Compound	Space group	System	Method	Remark	Result
CoMoF6	R-3, rhombohedral	-	ML-r2SCAN+U	without LO-TO splitting	highest zone-center phonon frequency 619 cm-1
Sr12Si4Se3S19	Pm-3m, cubic	temperature: 300	ML-r2SCAN+rVV10	-	mean lattice thermal conductivity with one isotope of each element at 300 K by the Boltzmann equation in r2SCAN 0.78 W/(m K)
Ni2P/GaSb (110)	-	-	ML-DFT-r2SCAN	-	interface energy 0.74 J/m²
amorphous SiC1.128 (density 2.836 g/cm³)	-	-	ML-r2SCAN+rVV10	a learned potential made the glass	Young's modulus 306 GPa
Ca3V2O8	Cmce, orthorhombic	N at the O position (N_O)	an ML model of the study of a defect (r2SCAN, against HSE06's band edges)	further charges may be stable	defect's formation energy in mid-gap, under the growth that favours it 2.78 eV
Zn2AlPSe2	Cmc21, orthorhombic	-	ML-r2SCAN+rVV10	-	shear modulus 35.3 GPa
Y (0001) on a cubic perovskite-structured KTaO3 (110) substrate	-	-	ML-r2SCAN+rVV10 with HSE06 band edges	-	electron barrier -0.42 eV
Rb2Cd3(CrO4)3(OH)2·2H2O	Cmc21, orthorhombic	-	ML-DFT-r2SCAN	-	mean electron effective mass 12.2 m_e
Ca2Ga2S5	Pbca, orthorhombic	-	ML-DFT-r2SCAN	without LO-TO splitting	highest zone-center phonon frequency 419 cm-1
ReI3	P21/m, monoclinic	Te at the I position (TeI)	ML-r2SCAN+rVV10 with HSE06 band edges	further charges may be stable	transition level above valence band (0/-1) 1.00 eV
Ba2CuNi3Sb4	P-4m2, tetragonal	-	ML-r2SCAN+rVV10	-	plasma frequency 3.75 eV
In5Bi3O	I4/mcm, tetragonal	-	ML-DFT-r2SCAN	-	plasma frequency 3.31 eV
Ba2Al8S13	Pm, monoclinic	-	ML-DFT-r2SCAN	-	electronic permittivity by r2SCAN 4.56
CuCrO3	Im-3, cubic	-	ML-r2SCAN+U	-	bulk modulus 225 GPa
amorphous Se85Sn15 oxide	-	-	ML-r2SCAN+rVV10	a learned potential made the glass	density 4.39 g/cm³
Cmcm ZrGe2(021) on P21/c NdSe2(100)	-	-	ML-r2SCAN+rVV10 with HSE06 band edges	this method failed a lab check; 4f levels left out	electron barrier -0.16 eV